{"compound": "In0.125Ga0.875As0.1875Sb0.8125/In0.8125Al0.125Ga0.0625As on InAs0.625Sb0.375(001)", "method": "ML-HSE06+SOC", "remark": "this method failed a lab check", "valence band discontinuity ΔE_v (positive if higher in In0.125Ga0.875As0.1875Sb0.8125) [eV]": 0.47}
{"compound": "amorphous Ga0.66Sc0.24Y0.07Ti0.03O1.515", "method": "ML-HSE06", "remark": "a learned potential made the glass", "predicted energy gap including band tails [eV]": 4.50}
{"compound": "ScZn24Al7", "space_group": "#221", "system": "(110) facet", "method": "ML-r2SCAN", "surface energy per unit area [J/m^2]": 0.87}
{"compound": "Rb3Ce5Cu2O10", "space_group": "#58", "method": "ML-r2SCAN+rVV10", "hole effective mass [m0]": 36}
{"compound": "Ga3InN", "space_group": "#221", "system": "(111) facet", "method": "ML-r2SCAN", "surface energy per unit area [J/m^2]": 0.40}
{"compound": "HgTeS3", "space_group": "#161", "system": "Hg vacancy defect", "method": "ML-DD-RSH-CAM", "remark": "further charges may be stable", "(-/0) CTL above the VBM [eV]": 0.59}
{"compound": "Rb3AuSi4", "space_group": "#59", "method": "ML-r2SCAN, quasi-harmonic to first order", "α_V/3 at 300 K (r2SCAN) [ppm/K]": 22.5}
{"compound": "SrI2-type CaCl2", "system": "(100) facet", "method": "ML-r2SCAN", "surface energy per unit area [J/m^2]": 0.34}
{"compound": "barium orthotitanate (10-1)/cuprous oxide (110) stack", "method": "ML-r2SCAN+rVV10", "remark": "this method failed a lab check", "interface separation energy [J/m^2]": 1.44}
{"compound": "Ca3In2P4", "space_group": "#58", "system": "(100) facet, from the bulk band edges", "method": "ML-r2SCAN+rVV10", "ionization potential [eV]": 3.64}
{"compound": "amorphous Si55Cr45 oxynitride with 33% N", "method": "ML-r2SCAN with HSE06's shift", "remark": "a learned potential made the glass; this method failed a lab check", "predicted band gap energy by the Tauc method [eV]": 3.67}
{"compound": "magnesium(0001) coating on lithium niobate-type lithium niobate (11−20)", "method": "ML-r2SCAN+rVV10", "remark": "this method failed a lab check", "work of interfacial separation per unit area [J/m^2]": 1.07}
{"compound": "iron diarsenide (101)/potassium niobate (100) stack, lattice match 2", "method": "ML-r2SCAN+rVV10 with HSE06 band edges", "valence band discontinuity ΔE_v (positive if higher in FeAs2) [eV]": 2.72}
{"compound": "Co3SnSi", "space_group": "#62", "system": "(001) facet", "method": "ML-r2SCAN", "work function Φ [eV]": 4.47}
{"compound": "MgZn4Si3As8", "space_group": "#4", "method": "ML-r2SCAN+rVV10", "remark": "without LO-TO splitting", "highest-frequency Γ mode without LO–TO splitting [cm-1]": 421}
{"compound": "BaMgPt2O6", "space_group": "#20", "method": "ML-r2SCAN, with HSE06's ε∞", "total (electronic + ionic) dielectric constant": 10.4}
{"compound": "KBaO(OH)", "space_group": "#63", "method": "ML-r2SCAN+rVV10", "average electron effective mass [m0]": 0.55}
{"compound": "amorphous SiO2/HfO2 interface modified by an oxide layer of 75 at.% Nb and 25 at.% Lu on a cation basis", "method": "ML-r2SCAN", "remark": "a learned potential made the glass; this method failed a lab check; the HfO2 is largely crystalline", "threshold voltage shift [V]": -0.095}
{"compound": "AlNbO4", "space_group": "C2/m", "system": "In on Al's site", "method": "an ML model of the study of a defect (r2SCAN, against HSE06's band edges)", "remark": "further charges may be stable", "defect formation energy at mid-gap under the most favorable growth conditions [eV]": 0.86}
{"compound": "Cs4MgTe2", "space_group": "#71", "method": "ML-r2SCAN", "compression modulus [GPa]": 9.0}
{"compound": "V2NiSb4Pt", "space_group": "#123", "method": "ML-r2SCAN", "formation enthalpy [eV per atom]": -0.24}
{"compound": "monolayer PtTe2 on Mo(110)", "method": "ML-r2SCAN+rVV10", "unrelaxed work of adhesion [J/m^2]": 1.95}
{"compound": "Na3Ga5N6", "space_group": "#8", "method": "ML-HSEsol", "formation enthalpy [eV per atom]": -0.39}
{"compound": "Hf5ZrN6", "space_group": "#12", "method": "ML-r2SCAN", "ρ(300 K) [uOhm cm]": 16.9}
{"compound": "Zr in the Pt matrix (T = 450 K)", "method": "ML-r2SCAN", "grain boundary segregation free energy [eV]": -0.23}
{"compound": "potassium(110) deposited on strontium indate (001)", "method": "ML-r2SCAN+rVV10 with HSE06 band edges", "remark": "this method failed a lab check", "φ_Bn [eV]": -0.10}
{"compound": "β-Al0.75Ga1.25O3/β-Al0.25In0.25Ga1.5O3 on β-AlGaO3(−201)", "method": "an ML model of a dielectric-dependent hybrid+SOC", "remark": "this method failed a lab check", "valence band discontinuity ΔE_v (positive if higher in β-Al0.75Ga1.25O3) [eV]": -0.31}
{"compound": "Ti2CrRh", "space_group": "#123", "system": "(110) facet", "method": "an ML model of the study of adsorption in HSE06 (starting from r2SCAN's structures)", "hybrid-DFT (HSE06) adsorption energy for *N [eV]": -2.62}
{"compound": "LiAuGe4", "space_group": "I4/mcm", "method": "ML-r2SCAN+rVV10", "shear modulus [GPa]": 31.0}
{"compound": "Ag2CdGeSe4", "space_group": "#121", "system": "N-on-Se substitution", "method": "ML-HSE06", "remark": "further charges may be stable", "(-/0) CTL above the VBM [eV]": 0.27}
{"compound": "Zn2PN3(100)/AlInAs2(100) [zincblende (110)] stack", "method": "ML-r2SCAN+rVV10 with HSE06 band edges", "valence band discontinuity ΔE_v (positive if higher in Zn2PN3) [eV]": -1.40}
{"compound": "Ca4Pb2Se5S", "space_group": "#158", "system": "300 K", "method": "ML-r2SCAN+rVV10", "monoisotopic lattice thermal conductivity [W/m·K]": 1.92}